These calculated values have been blurred a little, so none is exact

| compound | space group | system | method | remark | result |
|---|---|---|---|---|---|
| cubic GaAs | - | As-vacancy pair (AsGa–VGa) | approximate HSE06 | As_Ga–v_Ga(+1) can rearrange into a lower defect; As_Ga–v_Ga can rearrange into a lower defect; v_Ga can rearrange into a lower defect | pair binding energy (energy released on pairing) for Fermi level at the valence band maximum 1.29 eV |
| molybdenite (MoS₂) | P6₃/mmc, #194 | C-Ti pair (CS–TiMo) | approximate HSE06 | - | pair binding energy (energy released on pairing) for (C(S)–Ti(Mo))′ from C(S)× + Ti(Mo)′ 0.02 eV |
| bixbyite Y₂O₃ | - | Ge atom occupying an Y lattice site (GeY) | approximate HSE06 | - | (+/-) CTL above the VBM 3.39 eV |
| wurtzite GaN | P63mc | As on N's site next to interstitial Li | approximate HSE06 | - | (2+/+) CTL above the VBM 0.36 eV |